# Values estimated by a neural network for known or invented materials (not simulated directly)

ML-DFT-r2SCAN run on Ta2Mn3Si [Imm2, orthorhombic], (100) face finished: E_surf = 2.64 J/m2
ML-r²SCAN+rVV10 run on Ba3AsBi2 [P-62m, hexagonal], (11-21) face finished: E_surf = 0.61 J/m2
ML-DFT-r2SCAN run on CaLaMn2Tc2B6 [Cm, monoclinic], (010) face finished: E_surf = 1.90 J/m2
ML-r²SCAN+rVV10 run on SrCa2Sb2 [P-3m1, trigonal], (10-12) face finished: E_surf = 0.65 J/m2
ML-DFT-r2SCAN run on Sr7Ca4Ga2O14 [Cm, monoclinic], (100) face finished: E_surf = 0.82 J/m2
ML-DFT-r2SCAN run on TiCdAu2 [P4/mmm, tetragonal], (103) face finished: E_surf = 1.18 J/m2
ML-r²SCAN+rVV10 run on CuPF6 (copper(I) hexafluorophosphate) [R-3, rhombohedral], (4-3-11) face finished: E_surf = 0.20 J/m2
ML-DFT-r2SCAN run on MnPdAl2 [I4/mmm, tetragonal], (210) face finished: E_surf = 1.55 J/m2